amorphous B67C33 at 2.981 g/cm³ by ML-r2SCAN+rVV10 (remark: a learned potential made the glass) -> modulus of elasticity in tension 562 GPa
Fe3(PO4)2 (P2_1/c, monoclinic) by ML-r2SCAN+U and HSE06 -> ε_inf 3.01
CsGeNbS5 (P-1) by ML-r²SCAN (remark: without LO-TO splitting) -> ω_max(Γ) 459 cm⁻¹
Li9La2SbTe3As6 (P6_3mc, hexagonal) by ML-r²SCAN -> shear modulus G 20.6 GPa